Surrogate-model predictions

| Compound | Symmetry | Case | Method | Remark | (-2/-3) defect level above the top of the valence band [eV] |
|---|---|---|---|---|---|
| monoclinic HfO2 | P21/c, No. 14 | complex formed by a Sc dopant on a Hf site and a Si dopant on a Hf site | ML-HSE06 | shallow levels aren't counted | 5.25 |